Estimated by a model fitted to DFT

Task: estimate the surrogate r2SCAN+rVV10 result for the cubic PmPo(100)/hexagonal La(0001) interface.
Answer: work of separation 1.53 J m⁻²

Q: What does surrogate r2SCAN+rVV10 give for the NaTl-type LiGa(110)/orthorhombic Zn2SnO4(010) [spinel (110)] interface (remark: this method failed a lab check: work of separation)?
A: The work of separation is 2.59 J m⁻².

Q: What does surrogate r2SCAN+rVV10 give for the L10 NbIr(110)/cubic RuAl(110) interface?
A: The work of separation is 5.37 J m⁻².

Q: What does surrogate r2SCAN+rVV10 give for the tetragonal CoPt(101)/TiO2(101) [P4_2/mnm] interface (remark: this method failed a lab check: work of separation)?
A: The work of separation is 1.72 J m⁻².

Q: What does surrogate r2SCAN+rVV10 give for the rhombohedral BiI3(0001)/cubic K2O(111) interface?
A: The work of separation is 0.36 J m⁻².

Q: What does surrogate r2SCAN+rVV10 give for the orthorhombic ScGe(010)/face-centered cubic Ag(110) interface?
A: The work of separation is 2.08 J m⁻².

Task: estimate the surrogate r2SCAN+rVV10 result for Pm-3m TmIn3(110) on Fm-3m ZrB12(110).
Answer: work of separation 2.59 J m⁻²

Q: What does surrogate r2SCAN+rVV10 give for the tetragonal Ta4N5(100)/cubic NbN(100) interface?
A: The work of separation is 2.36 J m⁻².

Task: estimate the surrogate r2SCAN+rVV10 result for the orthorhombic ThS2(011)/monoclinic MgWO4(110) interface.
Answer: work of separation 1.07 J m⁻²

Task: estimate the surrogate r2SCAN+rVV10 result for the cubic Laves phase ScNi2(100)/cubic FeSi(100) interface (remark: this method failed a lab check: work of separation).
Answer: work of separation 3.82 J m⁻²

Task: estimate the surrogate r2SCAN+rVV10 result for the orthorhombic PtGe2(010)/tetragonal CuInS2(110) interface (remark: this method failed a lab check: work of separation).
Answer: work of separation 1.27 J m⁻²

Q: What does surrogate r2SCAN+rVV10 give for the orthorhombic FeAl6(100)/bcc Cs(110) interface?
A: The work of separation is 0.83 J m⁻².

Q: What does surrogate r2SCAN+rVV10 give for Pm-3m MgPd(100) on Fm-3m ZrO2(111) (remark: this method failed a lab check: work of separation)?
A: The work of separation is 1.39 J m⁻².

Q: What does surrogate r2SCAN+rVV10 give for the orthorhombic Zr3AlN(021)/hexagonal Ho(10-11) interface?
A: The work of separation is 3.09 J m⁻².

Q: What does surrogate r2SCAN+rVV10 give for the fcc Co(111)/B2 TiRe(110) interface?
A: The work of separation is 5.15 J m⁻².

Task: estimate the surrogate r2SCAN+rVV10 result for Pm-3m ScPt(111) on P-1 In4Sn3O12(001) (remark: this method failed a lab check: work of separation).
Answer: work of separation 3.45 J m⁻²

Task: estimate the surrogate r2SCAN+rVV10 result for Pmmn Cu3Ge(100) on Pnma PdSi(011).
Answer: work of separation 2.18 J m⁻²

Q: What does surrogate r2SCAN+rVV10 give for Fm-3m ThN(100) on P-31c Ti3O(0001)?
A: The work of separation is 2.74 J m⁻².

Q: What does surrogate r2SCAN+rVV10 give for the monoclinic AlGa3N4(010) [wurtzite (11-20)]/hexagonal AgCoO2(0001) interface?
A: The work of separation is 2.03 J m⁻².

Task: estimate the surrogate r2SCAN+rVV10 result for the cubic SnF3(100)/tetragonal TmOI(001) interface.
Answer: work of separation 0.16 J m⁻²

Task: estimate the surrogate r2SCAN+rVV10 result for the hexagonal YCu5(10-10)/cubic LaS(100) interface.
Answer: work of separation 1.63 J m⁻²

Q: What does surrogate r2SCAN+rVV10 give for the cubic AlSb(110)/rhombohedral RbHoSe2(10-14) interface?
A: The work of separation is 0.47 J m⁻².

Q: What does surrogate r2SCAN+rVV10 give for the orthorhombic IrSi(010)/wurtzite-stannite Cu2ZnSiS4(010) interface (remark: this method failed a lab check: work of separation)?
A: The work of separation is 1.21 J m⁻².

Task: estimate the surrogate r2SCAN+rVV10 result for the cubic FeCo(110)/fcc Pt(100) interface.
Answer: work of separation 4.9 J m⁻²